Approximate values from a learned model for real and hypothetical materials.

We ran ML-r2SCAN+rVV10 with HSE06 band edges on Pb(111) on GeO2(100) (rutile structure) and found that its electron barrier is -0.32 eV.

When the CoAl(110)/Y₂Si₂O₇(110) interface is calculated with ML-r2SCAN+rVV10 with HSE06 band edges, the electron barrier is 2.35 eV.

When the W(110)/MgCO₃(10−14) interface is calculated with ML-r2SCAN+rVV10 with HSE06 band edges, the electron barrier is 2.47 eV.

When the Ir(001)/KCl(001) interface is calculated with ML-r2SCAN+rVV10 with HSE06 band edges, the electron barrier is 3.19 eV.